Machine-learning estimates, not calculations

{"compound": "o-HfO2", "space_group": "Pca21", "system": "first-neighbour pair formed by the N_O substitutional defect and substitutional N on the O site", "method": "ML-HSE06", "binding energy for all-neutral constituents [eV]": 1.35}
{"compound": "Hf0.5Zr0.5O2 in hafnia's polar orthorhombic form, with Hf and Zr in alternate (001) planes", "system": "Al_Hf-Si_Zr complex", "method": "surrogate HSE06", "complex binding energy with E_F at mid-gap [eV]": 0.55}